The following values are all machine-learning estimates of the named functional's results, rather than calculations or measurements. Some random noise has been added.

Turning to the W(110)/WC-ended ζ-Fe2N-type W2C(110) interface with Ti at 13.2 atoms per nm² (remark: not checked against measurements), the ML-r2SCAN relaxed work of adhesion amounts to 4.60 J/m2.
Result for NiAl(110) on Ti-ended aluminium diboride-type TiB2(0001) with C impurities at 8.0e14 cm⁻² between them (remark: this method has passed no lab check, and failed one on pairs that react), ML-r2SCAN+rVV10 level, relaxed separation work: 4.27 J/m².
Turning to Ta2Si(112) (CuAl2 structure) covered first with 6.9e14 atoms/cm² of B and then with Au(111) (remark: not checked against measurements), the ML-r2SCAN work of separation (relaxed separated slabs minus the joined interface, per unit area, with the impurity on its preferred side) amounts to 2.4 J/m2.
The predicted relaxed adhesion energy (work per area to split the interface, minimized over which surface keeps the impurity) for Sn(100) deposited over an amount of C equivalent to 0.60 ML on C49-type TiSi2(001) (remark: this method has passed no lab check, and failed one on pairs that react), using ML-r2SCAN+rVV10, is 0.9 J/m².
The interfacial work of separation (both surfaces relaxed, impurity retained by the one that binds it more strongly) that ML-r2SCAN assigns to Cu(001) on 4H-type SiC(11-20) with Al at 0.44 monolayer coverage where the two meet (remark: not checked against measurements) is 2.29 J/m².
Using ML-r2SCAN, we find that the film-substrate work of separation (including relaxation, with the impurity remaining on the surface where it is more stable) for 4H-type SiC(11-20) coated with In(101), with O impurities at 4.7e14 cm⁻² at the boundary (remark: not checked against measurements) is about 2.57 J/m2.
The ML-r2SCAN+rVV10 functional places the relaxed adhesion energy (work per area to split the interface, minimized over which surface keeps the impurity) for Re(0001) bonded to zircon-type YVO4(100) with 5.6 atoms/nm² of Si in between (remark: this method failed a lab check: a work of adhesion's change between two substrates) at 0.82 J/m2.
Turning to MnP-type NiGe(111) covered first with an amount of C equivalent to 0.67 ML and then with TiAl(101) (remark: this method has passed no lab check, and failed one on pairs that react), the ML-r2SCAN+rVV10 film-substrate work of separation (including relaxation, with the impurity remaining on the surface where it is more stable) amounts to 2.1 J/m².
